Estimated by a model fitted to DFT

monoclinic HfO2 in P21/c, N atom occupying an O site next to a K atom at an interstitial site by ML-estimated HSE06 (remark: shallow levels aren't counted) → transition level for +6/+5 relative to the VBM 0.43 eV